Surrogate-model predictions

cuprite Cu2O (Pn-3m), Ti hopping between interstitial positions, +2 charge state by ML-estimated r²SCAN → migration barrier 0.44 eV
tetragonal ZrO2 (P4_2/nmc), Pt hopping between interstitial positions, +2 charge state by ML-estimated r²SCAN → migration barrier 2.32 eV
polar orthorhombic HfO2 (Pca2_1), Cr hopping between interstitial positions, +1 charge state by ML-estimated r²SCAN → migration barrier 2.65 eV
α-quartz GeO2 (P3_121), Co hopping between interstitial positions, +1 charge state by estimated HSE → migration barrier 0.31 eV